Machine-learning estimates, not calculations

crystal; functional; work of interfacial separation [J/m²]
Fm-3m Pd (100) deposited on P4_132 Ta3Al2C (100); ML-predicted r2SCAN+rVV10; 4.88